Machine-learning estimates, not calculations

Formula	Theory	Remark	Interfacial work of separation [J/m2]
P-31m Ta2N(0001) on R-3m Bi(0001)	ML-r²SCAN+rVV10	-	1.59
calcium(110) (Fm-3m) deposited on zinc tin phosphide (110) (I-42d)	ML-r²SCAN+rVV10	this method failed a lab check: work of separation	2.41
Fm-3m KCl(100) on Pn-3m Ag2O(100)	ML-r²SCAN+rVV10	-	0.63
thorium mononitride (100) (Fm-3m) deposited on uranium trioxide (100) (Pm-3m)	ML-r²SCAN+rVV10	this method failed a lab check: work of separation	2.7
P63/mmc Ti(0001) on Fm-3m Ac(111)	ML-r²SCAN+rVV10	-	2.59
barium(110)/lanthanum aluminate (10−10)	ML-r²SCAN+rVV10	this method failed a lab check: a work of adhesion's change between two substrates	0.93
ScNi₂(100) (Fd-3m) deposited on palladium(100) (Fm-3m)	ML-r²SCAN+rVV10	-	4.74
Im-3m V(111) on I4/mmm PbF4(001)	ML-r²SCAN+rVV10	this method failed a lab check: work of separation	6.9
Ni₃Sn₄(001) (C2/m) deposited on TaRu(111) (P4/mmm)	ML-r²SCAN+rVV10	-	3.46
palladium silicide (11-21) (P-62m) deposited on pentatungsten trisilicide (110) (I4/mcm)	ML-r²SCAN+rVV10	-	3.65
LaMg₂(111) (Fd-3m) deposited on ZrW₂(111) (Fd-3m)	ML-r²SCAN+rVV10	-	3.49
TlErS₂(0001) (R-3m) deposited on tin selenide (100) (Pnma)	ML-r²SCAN+rVV10	-	0.24
Pnma IrSi(011) on Fm-3m Pt(111)	ML-r²SCAN+rVV10	-	3.67
Pm-3m YPd3(100) on P42/mnm MgTa2O6(100)	ML-r²SCAN+rVV10	this method failed a lab check: work of separation	1.42
copper zinc germanium sulfide (001) (I-42m) deposited on thulium oxyiodide (001) (P4/nmm)	ML-r²SCAN+rVV10	-	0.38
P213 PtAl(110) on P-4m2 AlGaAs2(100) [zincblende (110)]	ML-r²SCAN+rVV10	this method failed a lab check: work of separation	1.9
Ti₄O₅(001) (I4/m) deposited on sodium fluoride (100) (Fm-3m)	ML-r²SCAN+rVV10	this method failed a lab check: work of separation	0.88
YbHg(110) (Pm-3m) deposited on dicobalt silicide (100) (Pnma)	ML-r²SCAN+rVV10	-	3
niobium-tin(100) (Pm-3n) deposited on copper diselenide (010) (Pnnm)	ML-r²SCAN+rVV10	-	3.33
CaAg(111) (Cmcm) deposited on NdZn(110) (Pm-3m)	ML-r²SCAN+rVV10	-	1.62
aluminum(100) (Fm-3m) deposited on Ti₃AlC(111) (Pm-3m)	ML-r²SCAN+rVV10	-	3.26
P63/mmc Ho(10-11) on P-62m TaN(11-20)	ML-r²SCAN+rVV10	-	3.64
Pm-3m FeRh(110) on Pnma LaLuO3(100)	ML-r²SCAN+rVV10	this method failed a lab check: work of separation	1.87
CuAu(110) (P4/mmm) deposited on nickel antimonide (10-10) (P6₃/mmc)	ML-r²SCAN+rVV10	-	1.76